Estimates for ideal, clean interfaces

| formula | method | remark | result |
|---|---|---|---|
| ZrB2 (0001) covered by hexagonal Co (0001) | ML-r2SCAN+rVV10 | - | separation work 5.11 J m-2 |
| CuZn(110) on ZrO2(111) (baddeleyite structure) | ML-r2SCAN+rVV10 | this method failed a lab check: a work of adhesion's change between two substrates | ideal work of separation (W_sep) 0.9 J m-2 |
| Cr (110)–ZnTiO3 (0001) (ilmenite structure) interface | ML-r2SCAN+rVV10 | this method failed a lab check: a work of adhesion's change between two substrates | ideal work of separation (W_sep) 1.23 J m-2 |
| Pt3Sn (111)–IrO2 (101) (rutile structure) interface | ML-r2SCAN+rVV10 | this method has passed no lab check, and failed one on pairs that react | ideal work of separation (W_sep) 2.2 J m-2 |
| P213 CoSi(110) on Fm-3m CaF2(110) | ML-r2SCAN+rVV10 | this method failed a lab check: work of separation | separation work 0.52 J m-2 |
| Ge (100) covered by Ti3AlN (100) | ML-r2SCAN+rVV10 | this method failed a lab check: work of separation | separation work 3.35 J m-2 |
| Zr5Si3 (10-10) covered by PrPt2 (110) | ML-r2SCAN+rVV10 | - | separation work 4.06 J m-2 |
| KPrTe2 (10-14) covered by Ta4AlC3 (0001) | ML-r2SCAN+rVV10 | this method failed a lab check: work of separation | separation work 1.34 J m-2 |
| AgInSe2 (110) covered by PdHg (111) | ML-r2SCAN+rVV10 | this method failed a lab check: work of separation | separation work 1.13 J m-2 |
| Pm-3m MgPd(111) on Pm-3m Ni3Ge(111) | ML-r2SCAN+rVV10 | - | separation work 3.02 J m-2 |
| hexagonal Co (0001) covered by YCu5 (0001) | ML-r2SCAN+rVV10 | - | separation work 3.67 J m-2 |
| MgGeAs2 (100) covered by Au (110) | ML-r2SCAN+rVV10 | this method failed a lab check: work of separation | separation work 1.67 J m-2 |